A fitted model's guesses:

Crystal  Space group  Functional  Remark  Highest-frequency Γ mode without LO–TO splitting [cm^-1]
monoclinic In$_{2}$Ge$_{2}$O$_{7}$ (indium digermanate)  #12  ML-r2SCAN  without LO-TO splitting  966